Q: What does ML-HSE06+D3 give for BaC₂ (C2/c)?
A: The estimated VBM–CBM gap is 3.44 eV.